These calculated values have been blurred a little, so none is exact

Task: estimate the approximate hybrid DFT (HSE06) result for a substitutional Lu impurity at the Hf site paired with a F interstitial in monoclinic HfO₂ in P2₁/c (remark: Lu_Hf–F_i(0) can rearrange into a lower defect; the host may rearrange around Lu_Hf–F_i(0); Lu_Hf–F_i can rearrange into a lower defect; F_i(+1) can rearrange into a lower defect; F_i can rearrange into a lower defect).
Answer: E_b (Lu_Hf′ + Fᵢ• → (Lu_Hf–Fᵢ)×, positive means attraction) 0.71 eV